Estimates, from a fitted model

# ML-estimated band gap [electron volts]
Ge2 Nd2 O5 Se2 (I4/mmm) 2.62
CBr1.35N7.65O 3.57
C1 Ge2 K2 O15 S4 5.66
As1 B1 Se4 1.70
Co2 O3 Se2 Y2 1.42
Ag0.9Na0.1Cl 2.98
thallium bromide (TlBr3) 2.18
Ga4V0.75In0.25S2 (Cmcm) 0.78
LaOBr0.93F0.07 5.41
As5 Ga6 Sb1 (F-43m) 1.00
BiOBr0.9I0.1 2.29
praseodymium boride (PrB66) 0.93
Zn0.3Cd0.7SiAs2 1.65
Ce2 O7 Sb2 2.64
Ge7 Rb3 S20 Sn3 2.70
strontium samarium thallium sulfide (SrSmTlS3) 2.45